formula, system, functional, remark, (0/1-) acceptor level above the valence band [eV]
ferroelectric orthorhombic HfO2, vanadium atom occupying a Hf lattice site, ML-r2SCAN with HSE06 band edges, further charges may be stable, 2.72